Values estimated by a neural network for real and hypothetical materials (not calculations).

With ML-r²SCAN, we obtain for tetragonal AuMg2Rh (space group P4/mmm) a ρλ of 14.5 ×10⁻¹⁶ Ω m².
Calculations on monoclinic BNiS4 (space group C2/m) with ML-r2SCAN+rVV10 yield an imaginary part of the dielectric constant due to interband transitions at 0.75 eV of 13.4.